Surrogate-model predictions

Fm-3m Pt(100) on P21/c NdSe2(100) by ML-predicted r²SCAN+rVV10 (remark: this method failed a lab check: work of separation) => interface separation energy 2.2 J/m2
P6/mmm TaB2(10-11) on Cmcm InVO4(010) by ML-predicted r²SCAN+rVV10 (remark: this method failed a lab check: work of separation) => interface separation energy 1 J/m2
Fm-3m Mg2Sn(110) on P43212 Y2Ge2O7(001) by ML-predicted r²SCAN+rVV10 => interface separation energy 1.1 J/m2
orthorhombic LaOS (110) on trigonal SrMg$_{2}$Bi$_{2}$ (10-11) by ML-predicted r²SCAN+rVV10 => interface separation energy 0.9 J/m2